Estimates from a network trained on simulations for possibly hypothetical materials.

Formula; Symmetry; Functional; Shear modulus [GPa]
Mn₂CO₄; Pbam; ML-r2SCAN+U; 44.6
ScV2Ga3Fe3Rh3; R3m; ML-r²SCAN; 75
Pd₇K₃; Cmmm; ML-r²SCAN; 26.7
Cs6FeBSe6; P21/c; ML-r²SCAN; 6.7